Surrogate-model predictions

surrogate r²SCAN+rVV10 run on orthorhombic Pd2B(110) on hexagonal NbSe2(0001) finished: ideal work of separation (W_sep) = 1.18 J/m2
surrogate r²SCAN+rVV10 run on monoclinic Ni3Sn4(20-1) on orthorhombic Cs2S3(110) (remark: this method failed a lab check: work of separation) finished: ideal work of separation (W_sep) = 0.54 J/m2
surrogate r²SCAN+rVV10 run on orthorhombic PbZrO3(001) on tetragonal AgAlS2(101) finished: ideal work of separation (W_sep) = 1.48 J/m2
surrogate r²SCAN+rVV10 run on tetragonal FePd(101) on trigonal SrSb2O6(11-20) (remark: this method failed a lab check: work of separation) finished: ideal work of separation (W_sep) = 2.2 J/m2